Machine-learning estimates, not calculations

According to ML-predicted r2SCAN+rVV10, Cd(0001) on MoSi2(001) (molybdenum disilicide structure) (remark: this method has passed no lab check, and failed one on pairs that react) has a work of separation of 1.46 J/m². According to ML-predicted r2SCAN+rVV10, an orthorhombic CaTiO3(100)/monoclinic Y2Si2O7(110) junction has a work of separation of 1.02 J/m². At the ML-predicted r2SCAN+rVV10 level, P63/mmc RhTe(10-11) on Pnma PdSi(111) shows a work of separation of 2.73 J/m². According to ML-predicted r2SCAN+rVV10, an A15 Nb3Te(110)/α-B6O(01-12) junction (remark: this method failed a lab check: work of separation) has a work of separation of 4.1 J/m².